# ML estimates

We ran ML-r2SCAN with HSE06 band edges on O on P's site in CoP2 [P21/c] (remark: further charges may be stable) and found that its (+1/0) donor level above the valence band is 0.4 eV.
We ran ML-r²SCAN on Y2Pd3Sn2 [C2/m] and found that its estimated electronic band gap is 0.0 eV.
When V2H on BAs(001) is calculated with ML-r²SCAN, the interfacial energy is 1.0 J/m².
We ran ML-r2SCAN+rVV10 on C8H12CdN6O4S2 [#14] (remark: without LO-TO splitting) and found that its highest optical phonon frequency at Γ is 3601 cm^-1.
When Sn0.4In0.23Zn0.2Zr0.17O1.68 glass is calculated with ML-r²SCAN (remark: a learned potential made the glass), the ε(0) is 16.
When Hg3Mg3HfP2S12 [#15] (300 K) is calculated with ML-r2SCAN+rVV10, the lattice thermal conductivity without isotope scattering is 0.7 W/m-K.
We ran ML-r2SCAN+rVV10 on B21H15ClO [Cc] and found that its ΔE_f is -0.2 eV per atom.
When F/Rb site exchange in rubidium fluoride (RbF) [#141] (charge: 0) is calculated with ML-r2SCAN+rVV10, the close anti-site pair energy is 4.7 eV.
We ran an ML model of the study of adsorption in HSE06+D4 (starting from r2SCAN's structures) on the (001) surface of Sc2Ag [Pnma] and found that its ΔE_S* (HSE06+D4) is -3.9 eV.
When Cu8Sc [#139] is calculated with ML-r²SCAN, the ΔE_f is 0.0 eV per atom.
When Ba2ZrS4(110) on top of Ge(111) is calculated with ML-r2SCAN+rVV10 (remark: this method failed a lab check), the work of separation is 1.1 J/m².
We ran ML-r2SCAN+rVV10 with HSE06 band edges on a film of Ti3Al(0001) on MgO(100) (remark: this method failed a lab check) and found that its Schottky barrier height for electrons is 2.2 eV.